* monoclinic Sr3Ni2P4 in C2/m, #12: ML-r²SCAN colour CIELAB (L*) 66.3